Output of a DFT surrogate for possibly hypothetical materials (not first-principles results)

Au<sub>2</sub>Ga on BAs (110)
functional: ML-DFT (r2SCAN)
interfacial energy γ: 0.9 J m-2